Surrogate-model predictions

## orthorhombic Si2N2O, complex of Ti substituting for Si and a missing Si atom
ML-predicted HSE06 results
binding energy of the neutral pair: 1.05 eV

## wurtzite GaN [P63mc], Ca on Ga's site next to interstitial N
ML-estimated HSE06 results
remark: shallow levels aren't counted
0/-1 charge-state transition energy above the VBM: 2.48 eV

## monoclinic HfO2, complex of substitutional Lu on the Hf sublattice and a vacant Hf site
ML-predicted HSE06 results
remark: shallow levels aren't counted
thermodynamic charge transition level (-1/-3) from the valence band: 2.18 eV

## Cu2O [Pn-3m], Zr migration by the interstitial mechanism, cuprite, charge +4
surrogate r2SCAN results
migration barrier: 1.14 eV

## zinc-blende ZnSe, Ni_i defect paired with a single Cl interstitial at nearest-neighbour distance
ML-HSE06 results
binding energy for E_F pinned at mid-gap: 0.55 eV

## beta-Ga2O3 [C2/m], S substituting for O paired with Nb at a site normally held by Ga at nearest-neighbour distance
surrogate HSE06 results
remark: shallow levels aren't counted
ε(+1/0) measured down from the conduction band edge: 0.73 eV

## alpha-SnO [P4/nmm], first-neighbour pair formed by Hf substituting for Sn and the Sr-on-Sn substitution
ML-estimated HSE06 results
binding energy for Hf_Sn(0) + Sr_Sn(0) → Hf_Sn–Sr_Sn(0): 0 eV

## 4H-SiC [P63mc], Al_Si-N_i complex
ML-estimated HSE06 results
binding energy of the pair in charge state -1: 0.29 eV

## quartz-type GeO2, Ge on O's site next to Li on Ge's site
ML-predicted HSE06 results
remark: shallow levels aren't counted
-1/-2 thermodynamic level (from VBM): 5.27 eV

## hafnon, HfSiO4, Zn on Hf's site next to interstitial Mn
ML-predicted HSE06 results
remark: shallow levels aren't counted
transition level above valence band (0/-1): 4.21 eV

## fluorite CaF2, Be on Ca's site next to Re on Ca's site
estimated HSE06 results
energy released by the reaction Be_Ca(0) + Re_Ca(-1) → Be_Ca–Re_Ca(-1): 1.07 eV

## β-Si3N4, Hf substituting for Si immediately neighbouring one Nb atom in place of a host Si atom
ML-estimated HSE06 results
remark: shallow levels aren't counted
depth of the -2/-3 level below the CBM: 0.33 eV